## BaAl4O7 (C2/c), at 300 K
ML-r2SCAN results
lattice thermal conductivity without isotope scattering: 7.2 W m-1 K-1

## SiGeSb$_2$Te$_4$Se$_2$ (P2$_1$/m), at 300 kelvin
ML-r2SCAN results
lattice thermal conductivity without isotope scattering: 0.83 W m-1 K-1

## Mg$_2$SeO (P$\bar{4}$m2), temperature: 300
ML-r2SCAN results
average lattice thermal conductivity κ$_L$ at 300 K without isotope scattering (Boltzmann transport equation, r2SCAN): 20.7 W m-1 K-1

## Li2GdRhSe4 (Pna21)
ML-r2SCAN results
average lattice thermal conductivity κ$_L$ at 300 K without isotope scattering (Boltzmann transport equation, r2SCAN): 2.00 W m-1 K-1